Estimates from a network trained on simulations (not calculations):

HgRuBr₆ (C2/m, No. 12) was studied in ML-r²SCAN+rVV10, where its CBM effective mass equals 6 m_e.